Learned estimates of DFT results for materials that may not exist (not simulated directly)

Formula & Theory & Remark & Work of separation [J/m²] \\
\hline
Nb₅Se₄(110) deposited on Pd₃Sn(100) & ML-r²SCAN+rVV10 & this method failed a lab check & 2.11 \\
Al(110) deposited on RuTe₂(110) & ML-r²SCAN+rVV10 & this method failed a lab check & 1.82 \\
MoP₂(010) deposited on PbS(100) & ML-r²SCAN+rVV10 & this method failed a lab check & 0.55 \\
NbAs(001) deposited on ZnO(0001)A & ML-r²SCAN+rVV10 & this method failed a lab check & 3.51 \\